Calculated results with some random noise added

wurtzite GaN, Sc on Ga's site next to interstitial N | approximate HSE06 | transition level below conduction band (+2/+1) 2.97 eV
α-quartz SiO2, S on O's site next to interstitial Na | approximate HSE06 (remark: S_O–Na_i(+3) may not be converged; the host may rearrange around S_O–Na_i(+3)) | ε(+3/0) referenced to the valence band edge 2.31 eV
HfZrO4 in Pc, substitutional Al on the Hf site as a nearest neighbour of one Y atom in place of a host Hf atom, an ordered alloy | approximate HSE06 (remark: the host may rearrange around Al_Hf–Y_Hf(0); the host may rearrange around Al_Hf(+1); the host may rearrange around Y_Hf(+1)) | binding energy for E_F pinned at the host's own trapped hole's level 0.5 eV
β-Ga2O3, complex of Be on the Ga sublattice and the Li_Ga substitutional defect at nearest-neighbour separation | approximate HSE06 (remark: the host may rearrange around Be_Ga–Li_Ga(+2)) | binding energy of the pair in charge state +2 0.21 eV
β-Si3N4 in P63/m, nearest-neighbor pair of a missing Si atom and an O_N substitution | approximate HSE06 (remark: the host may rearrange around O_N–v_Si(+1); the host may rearrange around O_N–v_Si(0); O_N–v_Si can rearrange into a lower defect) | +1/0 level, VBM-referenced -0.13 eV
alpha-Al2O3, complex of substitutional Zn on the Al sublattice and a V_Al vacancy | approximate HSE06 (remark: Zn_Al–v_Al(0) can rearrange into a lower defect; Zn_Al–v_Al can rearrange into a lower defect; the host may rearrange around v_Al(+1); v_Al can rearrange into a lower defect) | binding energy of the pair in charge state 0 0.55 eV
Si2N2O in Cmc21, B at a site normally held by Si and B on the Si sublattice on neighbouring sites | approximate HSE06 (remark: the host may rearrange around B_Si–B_Si(0)) | 0/-1 level, VBM-referenced 1.47 eV
hexagonal BN, complex of Mg on the B site and Si in place of one B atom | approximate HSE06 (remark: the host may rearrange around Mg_B–Si_B(-1); the host may rearrange around Mg_B–Si_B(-2)) | transition level above valence band (-1/-2) 4.01 eV